* Hg2CdS3 (Cc), temperature: 300: ML-r²SCAN mean lattice thermal conductivity with one isotope of each element at 300 K by the Boltzmann equation in r2SCAN 0.53 W/(m K)
* Pt3Ir3B2 (Cmcm): ML-r²SCAN energy of formation -0.11 eV per atom
* P-43m Cu3TaSe4(110) on P63/mmc Na3As(0001): ML-r2SCAN+rVV10 with HSE06 band edges valence offset (film less substrate) -1.09 eV
* Fe2SmSiC (Cmcm): ML-r²SCAN bulk modulus 136 GPa
* Mg4TeSe2O (I-42m), (102) surface: ML-r²SCAN surface energy 0.56 J/m²
* HgCdZnMg6S9 (P-1): ML-r²SCAN electronic permittivity by r2SCAN 4.62
* CoZrHf (Fmmm): ML-r²SCAN energy of formation -0.19 eV per atom
* Bi3OSe3 (P63/m), (21-30) surface: ML-r²SCAN surface energy 0.20 J/m²
* amorphous aluminum zirconium oxynitride (Al0.85Zr0.15O0.995N0.387): ML-r2SCAN+rVV10 (remark: a learned potential made the glass) Young's modulus 172 GPa
* (011)-oriented SnRb2Cl6 surface (P21/c), from the bulk band edges: ML-HSE06 ionization potential 7.87 eV
* Li2AgBr2Cl (Cmc21): ML-HSE06 electronic permittivity 2.89
* Ta16TlLi15O48 (P-1): ML-r²SCAN static permittivity 30.7
* crystalline MoTaN2 on top of amorphous Al2O3: ML-r²SCAN (remark: a learned potential made the glass) unrelaxed work of separation 1.25 J/m²
* W5Nb3MnTa3 (Immm): ML-r²SCAN bulk modulus 232 GPa
* cubic RuSe2(100)/tetragonal BaTiO3(100): ML-r2SCAN+rVV10 with HSE06 band edges valence offset (film less substrate) 0.83 eV
* CoC2N2S2 (2L): ML-r2SCAN+rVV10 (remark: this method failed a lab check) work of separation 0.219 J/m²